Estimates, from a fitted model

compound | ML-estimated room-temperature thermal conductivity [W/(m K)]
Sn4K3I13, 0.340
Ag2Dy2Ti3O10, 1.55
Cl6PbRb4, 0.473
Rb2SrBe2F8, 1.30
Tm2CsI7, 0.434
ZrBr4, 0.93
BiPdLa, 1.71
Zr0.59Ti0.41CoSb, 12.0
Sb2Ni3, 23.6
Fe3Zr3Sb4, 4.26
Te0.91O0.09, 1.11
K5CeMo4O16, 1.61
BiMgCo, 11.0
CdHfS3, 1.63
Hg0.96Cd0.04Te, 1.25
NaNd2Nb3Ge2O15, 1.50
RbSb3Pd3, 18.7
BaLaAs2, 1.36
K0.75Na0.25Si5.67, 13.4
SnZnSbP, 2.96
GaSnTe3, 0.74
Cu2Al10Yb, 33.6
YNd3Sb5, 9.1
Ca0.97Co0.02Zn0.005Pb0.0001CO3, 2.69
CoGa2 (No. 70), 29.7
Tl9CrO6, 0.95
Ta4S8Cd, 2.55
SrCu2As1.9P0.1, 13.9
Cu3NbS3.73Se0.27, 3.28
CaEuAs2, 2.02
In2BaGeSe6, 0.54
Zr3BP5, 10.5